Approximate values from a learned model for real and hypothetical materials (not calculations)

At the ML-r2SCAN+rVV10 with HSE06 band edges level, oxygen at the antimony position (O_{Sb}) in GeS7Sb4 (P2_1/m) (in the growth that favours it most) (remark: further charges may be stable) shows a ΔHf (EF = E_VBM + Eg/2) of 1.5 eV.

At the ML-r2SCAN with HSE06 band edges level, fluorine at the oxygen position (F_{O}) in MnO5V4 (C2/m) (in the growth that favours it most) (remark: further charges may be stable) shows a ΔHf (EF = E_VBM + Eg/2) of 1.6 eV.

According to ML-r2SCAN with HSE06 band edges, interstitial H in Mg2AlGe2P5 (C2221) (in the growth that favours it most) (remark: further charges may be stable) has a ΔHf (EF = E_VBM + Eg/2) of 1.4 eV.

At the ML model of the study of a defect (r2SCAN+rVV10, against HSE06's band edges) level, the boron interstitial (B_{i}) in GaSiTe (R-3m) (remark: further charges may be stable) shows a ΔHf of the defect at EF = E_VBM + Eg/2 in its most favorable growth limit of 3.4 eV.

At the ML-r2SCAN with HSE06 band edges level, a zirconium self-interstitial (Zr_{i}) in MgN2Zr (P4/nmm) (in the growth that favours it most) (remark: further charges may be stable) shows a ΔHf (EF = E_VBM + Eg/2) of 3.4 eV.

According to ML-r2SCAN with HSE06 band edges, an oxygen self-interstitial (O_{i}) in lanthanum tantalate (I4_1/a) (in the growth that favours it most) (remark: further charges may be stable) has a ΔHf (EF = E_VBM + Eg/2) of 1.1 eV.

At the ML-r2SCAN+rVV10 with HSE06 band edges level, oxygen at the tellurium position (O_{Te}) in barium tritelluride (P-42_1m) (in the growth that favours it most) (remark: further charges may be stable) shows a ΔHf (EF = E_VBM + Eg/2) of 1.5 eV.

At the ML model of the study of a defect (r2SCAN, against HSE06's band edges) level, Sb on Ge's site in Ca3GeO (Pnma) (remark: further charges may be stable) shows a ΔHf of the defect at EF = E_VBM + Eg/2 in its most favorable growth limit of 0.4 eV.

According to an ML model of the study of a defect (r2SCAN+rVV10, against HSE06's band edges), interstitial Ga in W2NF9 (P21/c) (remark: further charges may be stable) has a ΔHf of the defect at EF = E_VBM + Eg/2 in its most favorable growth limit of -0.2 eV.

According to ML-r2SCAN with HSE06 band edges, Mg on Be's site in Mg3BeS4 (P-43m) (in the growth that favours it most) (remark: further charges may be stable) has a ΔHf (EF = E_VBM + Eg/2) of -0.1 eV.

At the ML-r2SCAN with HSE06 band edges level, fluorine at the oxygen position (F_{O}) in CaFe2O4-type strontium scandate (in the growth that favours it most) (remark: further charges may be stable) shows a ΔHf (EF = E_VBM + Eg/2) of -1.2 eV.

At the ML model of the study of a defect (r2SCAN+rVV10, against HSE06's band edges) level, the magnesium interstitial (Mg_{i}) in Ge2SeTe (Pm) (remark: further charges may be stable) shows a ΔHf of the defect at EF = E_VBM + Eg/2 in its most favorable growth limit of 2.5 eV.

According to an ML model of the study of a defect (r2SCAN+rVV10, against HSE06's band edges, with one trapped carrier's self-interaction removed), Sb on Te's site in Mg2TeSe (R3m) (remark: further charges may be stable) has a ΔHf of the defect at EF = E_VBM + Eg/2 in its most favorable growth limit of 1.1 eV.

According to ML-r2SCAN+rVV10 with HSE06 band edges, a mercury-on-indium antisite (Hg_{In}) in Cu2HgIn2S5 (C2) (in the growth that favours it most) (remark: further charges may be stable) has a ΔHf (EF = E_VBM + Eg/2) of 0.4 eV.

According to ML-r2SCAN with HSE06 band edges, the indium interstitial (In_{i}) in AlHf2Pd2Sb (I-42d) (in the growth that favours it most) (remark: further charges may be stable) has a ΔHf (EF = E_VBM + Eg/2) of 3.4 eV.

According to an ML model of the study of a defect (r2SCAN, against HSE06's band edges, with one trapped carrier's self-interaction removed), Al on Mg's site in Mg3BN3 (P4/mmm) (remark: further charges may be stable) has a ΔHf of the defect at EF = E_VBM + Eg/2 in its most favorable growth limit of 0.0 eV.